A fitted model's guesses for materials that may not exist (not calculations)

formula; space group; case; functional; remark; result
Li2Ti3O6; P-3; -; ML-r2SCAN+U; -; bulk modulus 121 GPa
(11-23) Cu3Sc5S4 surface; R-3m; -; an ML model of the study of adsorption in HSE06 (starting from r2SCAN's structures); -; adsorption energy of H by HSE06 -0.66 eV
PtSn4/H-terminated diamond(001) interface; -; -; ML-r2SCAN with HSE06 band edges; this method failed a lab check; electron barrier 4.91 eV
(001) Sr2HgSe3 surface; Pnma; -; ML-r²SCAN; -; surface energy 0.45 J/m2
HBeAs; P6_3/mmc; -; ML-r2SCAN+rVV10; -; estimated band gap 0.32 eV
Fddd RuAl2(001) on top of Pm-3m NdZn(110); -; -; ML-r2SCAN+rVV10; this method failed a lab check; work of separation 2.78 J/m²
Mg3La/3C-SiC(001) interface; -; -; ML-r²SCAN; -; interface energy 1.46 J/m²
(103) InHg2 surface; P4/nmm; -; ML-r²SCAN; -; work function 4.04 eV
amorphous SiO2/HfO2 with an oxide layer of 50% Pb and 50% Th; -; -; ML-r²SCAN; "a learned potential made the glass; this method failed a lab check; the HfO2 is largely crystalline"; threshold shift -0.616 V
ScMg2AlB8; P6/mmm; -; ML-r²SCAN; -; bulk modulus 173 GPa
Ca4SnSe2Te3; R-3m; -; ML-r²SCAN; -; estimated band gap 1.67 eV
melt-quenched amorphous Al0.54Ge0.46O1.73; -; -; an ML model of a learned potential; -; density 3.32 g/cm³
TiN(001) deposited on BaWO4(001); -; -; ML-r2SCAN+rVV10; this method failed a lab check; work of separation 0.73 J/m²
BaLaScTiO6; Pbcm; -; ML-r²SCAN; -; mean electron mass 1.25 m_e
Ga4Sb3As; P-43m; Ni at an interstitial site (Ni_i); an ML model of the study of a defect (r2SCAN+rVV10, against HSE06's band edges); further charges may be stable; defect's formation energy in mid-gap, under the growth that favours it 1.83 eV
Ge3MoO6; C2/c; O vacancy; ML-HSE06; further charges may be stable; transition level above valence band (0/-1) 2.05 eV
HfO2; Pnma; N incorporated on the O sublattice (N_O), in the growth that favours it most; ML-r2SCAN with HSE06 band edges; further charges may be stable; formation energy with Fermi level in mid gap 1.56 eV
YScAl2O3N2; Cmcm; -; ML-r²SCAN; -; hole mass 0.88 m_e
melt-quenched amorphous S0.44Sb0.35Se0.21; -; -; ML-r²SCAN; a learned potential made the glass; static dielectric constant 22.0
CaAg/Si(001) interface, with interfacial P; -; -; ML-r2SCAN with HSE06 band edges; this method failed a lab check; electron barrier 0.20 eV
TaTeCr4; F-43m; -; ML-r²SCAN; -; plasma frequency 3.82 eV
amorphous H44P29B17N10 at 2.273 g/cm³; -; -; ML-r2SCAN+rVV10; a learned potential made the glass; formation energy -0.03 eV/atom
Ce3HfU3TcF8; P-3m1; -; ML-r2SCAN, quasi-harmonic to first order; -; mean linear thermal expansion at 300 K by r2SCAN 13.5 10⁻⁶/K
Ag2BiTeO6; R-3; -; ML-HSE06; -; estimated band gap 0.00 eV